Machine-learning estimates, not calculations

1. hexagonal Tc(10-11)/palmierite-type Ba3P2O8(0001): ML-predicted r2SCAN+rVV10 (remark: this method failed a lab check: work of separation) work of interfacial separation 0.85 J m-2
2. monoclinic Ga2O3(100)/kesterite Cu2ZnGeTe4(100): ML-predicted r2SCAN+rVV10 work of interfacial separation 0.23 J m-2
3. I-4 ZnGa2Se4(100) on I41/amd In2S3(001): ML-predicted r2SCAN+rVV10 work of interfacial separation 0.21 J m-2
4. rhombohedral RbLuO2(10-14)/fluorite ThO2(111): ML-predicted r2SCAN+rVV10 work of interfacial separation 0.77 J m-2